ML estimates for possibly hypothetical materials (not simulated directly).

When Ba2Sr3P3H (Cm) is calculated with ML-r2SCAN+rVV10, the shear modulus is 24.1 GPa.